# ML estimates (not first-principles results)

[ML-r²SCAN] Sc6Zn23Si in Fm-3m: plasma frequency ωp = 3.09 eV
[ML-HSE06] Ra2FeAsO6 in P1: predicted band-gap energy = 3.29 eV
[ML-r²SCAN] LuYAl2O6 in Pmn2_1, for T = 300 K: monoisotopic lattice thermal conductivity = 9.2 W/m-K
[ML-r²SCAN] amorphous Mg44Hf29Ir27 oxide (remark: a learned potential made the glass): static dielectric constant = 15.3
[ML-r2SCAN+rVV10] Na2SnGeBr6(2-1-16) surface in R3: surface energy = 0.20 J/m^2
[ML-r²SCAN] BaO in Fm-3m, neutral O vacancy, O-rich: formation enthalpy = 5.93 eV
[ML-r²SCAN] Cu4O3Se in Pmm2: predicted band-gap energy = 0.00 eV
[ML-r2SCAN+rVV10] Ba4As2O(103) surface in I4/mmm, from the bulk band edges: ionisation energy = 1.86 eV
[ML-DD-RSH-CAM] BaGe2P2 in P4_2mc, sulfur incorporated on the phosphorus sublattice (remark: further charges may be stable): transition level ε(+/0) measured from the VBM = 1.20 eV
[ML-r2SCAN+rVV10] amorphous aluminum-germanium-selenium (22 at.% Al, 47 at.% Ge and 31 at.% Se) (remark: a learned potential made the glass): energy of formation ΔEf = -0.35 eV/atom
[an ML model of a learned potential] amorphous Si33.6Al3.7O42.6N20.1: mass per unit volume = 2.58 g/cc
[ML-r2SCAN+rVV10] amorphous Mo46Al44Ti10 oxide (remark: a learned potential made the glass): energy of formation ΔEf = -2.72 eV/atom
[ML-r2SCAN+rVV10] TaSe2Cl2 bilayer (remark: this method failed a lab check): separation work = 0.234 J/m^2
[ML-r²SCAN] Be2ZnMoO6 in P2_1/c: conduction-band effective mass = 2.36 m_0
[ML-PBEsol] Y4Bi2Sb(001) surface in I-42d: surface energy = 0.90 J/m^2
[ML-r2SCAN+rVV10] Ca2MgTe3 in Pnma: formation energy = -1.56 eV/atom